monolayer PdS2 on MoSi2(110) / ML-r²SCAN+rVV10 / unrelaxed W_sep: 1.56 J/m²
cubic zirconium ditelluride (111)/silicon (111) / ML-r²SCAN+rVV10 with HSE06 band edges / VBO (ZrTe2 − Si): 0.48 eV
Sc8As4Te3 in C2/m / ML-r2SCAN meta-GGA / room-temperature resistivity: 54 uOhm cm
Li2WO4 in Fd-3m, (1 1 1) surface plane / ML-r2SCAN meta-GGA / surface energy: 0.57 J/m²
Zn0.125Cd0.875S0.125Se0.875–InxGa1−xAs (x = 0.125) heterointerface on a (001) InP substrate / ML-HSE06 + spin-orbit coupling (remark: this method failed a lab check) / VBO (Zn0.125Cd0.875S0.125Se0.875 − In0.125Ga0.875As): -0.91 eV
aluminum arsenide–InAs1−xPx (x = 0.8125) heterointerface on a (001) GaAs substrate / ML-HSE06 + spin-orbit coupling (remark: this method failed a lab check) / VBO (AlAs − InAs0.1875P0.8125): -0.39 eV
MnAs4O7 in C2/m / ML-r²SCAN+rVV10 / shear modulus G: 16.0 GPa
LaMg2ZnP3N2 in R3 / ML-r2SCAN meta-GGA / ε_s: 17.6